1. calcium tin selenide (Ca₃₀SnSe₃₂) in Pm3̄m: ML-DFT-HSE06 estimated band gap E_g 1.4 eV
2. FeTeS in P3m1: ML-r²SCAN+rVV10 ħω_p 3.6 eV
3. Cu alloyed with Sb (T = 650 K): ML-DFT-r2SCAN Gibbs energy of GB segregation -0.7 eV
4. crystalline V₃Hf/a-ZrO₂ interface, interfacial oxygen 7 nm⁻²: ML-DFT-r2SCAN (remark: a learned potential made the glass; this method failed a lab check) effective work function of the metal on the dielectric 3.6 eV
5. film of Mo(110) on YPO₄(100): ML-r²SCAN+rVV10 with HSE06 band edges n-type Schottky barrier height 3.3 eV
6. InSb2S4Cl in C2/m, O on Sb's site, in the growth that favours it most: ML-r²SCAN+rVV10 with HSE06 band edges (remark: further charges may be stable) formation energy (E_F = E_g/2) 1.6 eV
7. RbCd4P3 in P4/mmm, interstitial P, in the growth that favours it most: ML-r²SCAN+rVV10 with HSE06 band edges (remark: further charges may be stable) formation energy (E_F = E_g/2) 1.6 eV
8. lithium scandium aluminum telluride (Li₂ScAlTe₄) in P222₁, (110) facet: ML-DFT-r2SCAN VBM depth below vacuum 5.4 eV
9. CdBeO2 in I-42d, (102) surface, from the bulk band edges: ML-DFT-r2SCAN VBM depth below vacuum 6.2 eV
10. α2-Ti₃Al(101̄0)/SiO₂(001) (P4₃2₁2): ML-r²SCAN+rVV10 (remark: this method failed a lab check) ideal work of separation (W_sep) 3.0 J/m2
11. BPSe₄ in I222, T = 300 K: ML-r²SCAN+rVV10 lattice thermal conductivity without isotope scattering 4 W m⁻¹ K⁻¹
12. Nd-Au-In compound NdAu₂In in Fm3̄m: ML-DFT-r2SCAN intrinsic resistivity at 300 K 34 uOhm cm
13. film of Co(0001) on ZnO(101̄0): ML-r²SCAN+rVV10 with HSE06 band edges n-type Schottky barrier height 0.1 eV
14. Mg₄SnB₆Sb₃ in Cm: ML-DFT-r2SCAN ħω_p 3.4 eV
15. Ir(111)/single-layer α-In₂Se₃ (octahedral In down) contact: ML-r²SCAN+rVV10 unrelaxed separation energy per unit area 1.6 J/m2
16. Ba-Zn-Pd-W compound Ba₆Zn₉Pd₃W₄ in R3̄m: ML-DFT-r2SCAN ħω_p 2.2 eV
17. Li2SrSiS4 in Pmn21, at 300 K: ML-DFT-r2SCAN lattice thermal conductivity without isotope scattering 2.2 W m⁻¹ K⁻¹
18. strontium platinum oxide (SrPt₂O₄) in P4₂/mmc: ML-r²SCAN, from the Fermi surface direction-averaged plasma frequency 2.9 eV
19. non-crystalline Zr₀.₄₉Hf₀.₄Ti₀.₁₁O₂: ML-r²SCAN+rVV10 (remark: a learned potential made the glass) formation energy E_f -3.7 eV per atom
20. Cs-In-Ga compound Cs₃In₅Ga₄ in I4̄m2: ML-DFT-r2SCAN bulk modulus K 32 GPa
21. rhombohedral BaTiF₆(112̄0)/orthorhombic BaGeO₃(001): ML-r²SCAN+rVV10 (remark: this method failed a lab check) ideal work of separation (W_sep) 0.6 J/m2
22. gallium hafnium oxide (Ga₂Hf₂O₇) in Fd3̄m, Cl_O center: ML-r²SCAN with HSE06 band edges (remark: further charges may be stable) E(0/-1) - E_VBM 3.8 eV
23. Pb2ReO4 in Pbam: ML-DFT-r2SCAN enthalpy of formation -1.4 eV per atom
24. non-crystalline Ca₀.₇₄Ta₀.₁₉B₀.₀₇O₁.₃₂: ML-r²SCAN+rVV10 (remark: a learned potential made the glass) formation energy E_f -3.1 eV per atom
25. C₁₈H₁₅As₃Se₄ in P1̄: ML-r²SCAN+rVV10 hole effective mass 5 m_e
26. Sn(100) on SiC(110) (zinc blende structure): ML-r²SCAN+rVV10 with HSE06 band edges n-type Schottky barrier height 0.5 eV
27. film of W(110) on MoSi₂(001): ML-r²SCAN+rVV10 (remark: this method failed a lab check) separation work 4.9 J/m2
28. magnesium niobium nitride (Mg₅NbN₄) in Pmmm, (011) facet: ML-DFT-r2SCAN E_vac − E_F 3.1 eV
29. cobalt silicide (CoSi₉) in P3̄m1, (0001) facet: ML-RPBE OH adsorption energy (RPBE) -0.9 eV
30. yttrium copper selenide (Y₄CuSe₃) in Pm3̄m: ML-DFT-HSE06 estimated band gap E_g 0.0 eV
31. Al(NO₃)₃·6H₂O in C2/c: ML-r²SCAN+rVV10 enthalpy of formation -1.0 eV per atom
32. silver zirconium telluride (Ag₂ZrTe₃) in C2/m: ML-DFT-r2SCAN bulk modulus K 36 GPa